Machine-learning estimates, not calculations

At the ML-estimated r2SCAN+rVV10 level, SrGa₄(112) on a Ti₂C(100) substrate shows a work of separation of 2.37 J/m^2.
According to ML-estimated r2SCAN+rVV10, CuMnAs(001) on a K₂UO₄(001) substrate (remark: this method failed a lab check: work of separation) has a work of separation of 0.43 J/m^2.
At the ML-estimated r2SCAN+rVV10 level, MoB₂(101̄4) on a CrSBr(001) substrate (remark: this method failed a lab check: work of separation) shows a work of separation of 0.41 J/m^2.
At the ML-estimated r2SCAN+rVV10 level, PdTe₂(0001) on an Ag(110) substrate shows a work of separation of 1.36 J/m^2.
At the ML-estimated r2SCAN+rVV10 level, Ir₃Si(001) on a MnPd(001) substrate shows a work of separation of 4.68 J/m^2.
At the ML-estimated r2SCAN+rVV10 level, Pnma Ir2Si(010) on Pa-3 PdSb2(110) shows a work of separation of 2.65 J/m^2.
According to ML-estimated r2SCAN+rVV10, Li₂Te(111) on an AgAuF₄(112) substrate has a work of separation of 0.82 J/m^2.
According to ML-estimated r2SCAN+rVV10, Pnma GdAlO3(001) on Fm-3m CeO2(110) has a work of separation of 2.14 J/m^2.
At the ML-estimated r2SCAN+rVV10 level, SnO₂(110) on an InSb(100) substrate shows a work of separation of 1.18 J/m^2.
According to ML-estimated r2SCAN+rVV10, Hf(0001) on a CsICl₂(101̄1) substrate (remark: this method failed a lab check: work of separation) has a work of separation of 2.54 J/m^2.
At the ML-estimated r2SCAN+rVV10 level, Fddd RuGa2(010) on F-43m CuI(111)B shows a work of separation of 0.77 J/m^2.
According to ML-estimated r2SCAN+rVV10, AuZn(111) on a Pt₂B(0001) substrate has a work of separation of 3.13 J/m^2.
At the ML-estimated r2SCAN+rVV10 level, Al(111)/C-terminated WC(0001) (remark: this method has passed no lab check, and failed one on pairs that react) shows a work of separation of 5.65 J/m^2.
According to ML-estimated r2SCAN+rVV10, Fd-3m LaNi2(100) on I222 Ag2BaSnSe4(001) (remark: this method failed a lab check: work of separation) has a work of separation of 2.26 J/m^2.
According to ML-estimated r2SCAN+rVV10, VTc(111) on an Ag₃Sn(001) substrate has a work of separation of 3.09 J/m^2.
At the ML-estimated r2SCAN+rVV10 level, TaN(101̄0) (P6̄m2) on a fcc Co(100) substrate shows a work of separation of 3.23 J/m^2.